Machine-learning estimates, not calculations

{"compound": "α-Al₂O₃", "space_group": "R-3c, #167", "system": "Fᵢ–Ca_Al pair", "method": "surrogate HSE06", "remark": "shallow levels aren't counted", "transition level ε(+/0) measured from the VBM [eV]": 0.57}
{"compound": "α-quartz GeO2", "space_group": "P3121", "system": "Ag on Ge's site next to interstitial F", "method": "ML-estimated HSE06", "remark": "shallow levels aren't counted", "transition level ε(0/-) measured from the VBM [eV]": 1.87}
{"compound": "ferroelectric orthorhombic HfO₂", "system": "V_O–In_Hf pair", "method": "estimated HSE06", "remark": "shallow levels aren't counted", "transition level ε(+/-) measured down from the CBM [eV]": 2.31}
{"compound": "diamond cubic Si", "space_group": "Fd-3m", "system": "interstitial Cr next to interstitial Li", "method": "ML-estimated HSE06", "complex binding energy (isolated defects minus complex) for Crᵢ• + Liᵢ• ⇌ (Crᵢ–Liᵢ)•• [eV]": -0.17}